Rough figures, taken from calculations and perturbed at random

HfO2, W on interstitial sites [+2], polar orthorhombic / approximate HSE06 / migration barrier (along [1 0 0]): 3.39 eV
monoclinic ZrO2, nearest-neighbour pair of a vacancy left by a missing O atom and substitutional F on the O site / approximate HSE06 / energy of the +1/0 transition below the conduction band bottom: 0.39 eV
silicon, Bi on Si's site next to Bi on Si's site / approximate HSE06 / binding energy, neutral complex from neutral partners: -0.03 eV
3C-SiC, vacancy on the C sublattice paired with substitutional N on the C site at nearest-neighbour distance / approximate HSE06 / distance of the 0/-1 level below the conduction band: -0.16 eV